Learned estimates of DFT results

- Mg₄CoSnGeTe₄Pt₄ (space group Cmmm): ML-DFT-r2SCAN permittivity at 633 nm (ε2) 14.4
- CaLaSc₂S₄ (space group P2/m): ML-DFT-r2SCAN permittivity at 633 nm (ε2) 2.1
- OScN₂ (space group I4₁/amd): ML-DFT-r2SCAN permittivity at 633 nm (ε2) 1.8
- Sr₁₂Nb₃Ag₈ (space group P4/mmm): ML-DFT-r2SCAN permittivity at 633 nm (ε2) 11.6
- Ag3Pd4Bi4 (space group Immm): ML-r²SCAN+rVV10 permittivity at 633 nm (ε2) 18.6
- LaTa4Pd5 (space group P4/mmm): ML-DFT-r2SCAN permittivity at 633 nm (ε2) 18.8
- La₆Al₂CN (space group Fm3̄m): ML-DFT-r2SCAN permittivity at 633 nm (ε2) 18.2
- VRh6Sb (space group P4/mmm): ML-DFT-r2SCAN permittivity at 633 nm (ε2) 50.2
- Eu2CuGe2 (space group Fm-3m): ML-DFT-r2SCAN permittivity at 633 nm (ε2) 13.7
- Mg2Ag2Ge (space group C2/c): ML-DFT-r2SCAN permittivity at 633 nm (ε2) 28.4
- GaIr2O5 (space group Cmm2): ML-DFT-r2SCAN permittivity at 633 nm (ε2) 2.6
- SrPd₂In₂ (space group P4/nmm): ML-DFT-r2SCAN permittivity at 633 nm (ε2) 9.7
- LiCr₂Te₄ (space group Fd3̄m): ML-r²SCAN+rVV10 permittivity at 633 nm (ε2) 6.4
- Ca₂Cu₂BiMo₃Pd₁₃ (space group Pm3̄m): ML-DFT-r2SCAN permittivity at 633 nm (ε2) 26.0
- Y₂Zn₈Al (space group P4/mmm): ML-DFT-r2SCAN permittivity at 633 nm (ε2) 23.0
- La₂Hf₃Ga₃Ir₃Au (space group P6̄2m): ML-DFT-r2SCAN permittivity at 633 nm (ε2) 16.3
- LaPdPtSi₂ (space group I4̄m2): ML-DFT-r2SCAN permittivity at 633 nm (ε2) 11.0
- Pd₉AlSb₂ (space group P4/mmm): ML-DFT-r2SCAN permittivity at 633 nm (ε2) 36.8
- La₄Au₂In (space group R3̄m): ML-DFT-r2SCAN permittivity at 633 nm (ε2) 16.3
- NaTa₄Bi₃Sb₅ (space group Cmmm): ML-r²SCAN+rVV10 permittivity at 633 nm (ε2) 18.2
- Ni₂Sc₃Al (space group Cmmm): ML-DFT-r2SCAN permittivity at 633 nm (ε2) 12.3
- Ge₉Pd₃Au₁₆ (space group I4̄): ML-DFT-r2SCAN permittivity at 633 nm (ε2) 21.8
- Zr₆RhC₄ (space group Cmcm): ML-DFT-r2SCAN permittivity at 633 nm (ε2) 14.4
- AlPd₃Ag (space group C2/c): ML-DFT-r2SCAN permittivity at 633 nm (ε2) 15.5
- Ba₅Al₆In₉Fe₁₀ (space group Amm2): ML-DFT-r2SCAN permittivity at 633 nm (ε2) 18.9
- PdSn₂ (space group Fm3̄m): ML-DFT-r2SCAN permittivity at 633 nm (ε2) 30.1
- Ca₆Zn₁₆Ge₇ (space group Fm3̄m): ML-DFT-r2SCAN permittivity at 633 nm (ε2) 30.8
- DyAlCoGe₂ (space group Pbcn): ML-DFT-r2SCAN permittivity at 633 nm (ε2) 21.1
- Ta8NiBi8W7 (space group P2): ML-DFT-r2SCAN permittivity at 633 nm (ε2) 22.3
- Hf₅ZrTiN₇ (space group I4mm): ML-DFT-r2SCAN permittivity at 633 nm (ε2) 3.3
- Sr₂Th₃Zr₃Zn₅Ag₅ (space group P1): ML-DFT-r2SCAN permittivity at 633 nm (ε2) 20.1
- CoSn7 (space group Fm-3m): ML-DFT-r2SCAN permittivity at 633 nm (ε2) 32.1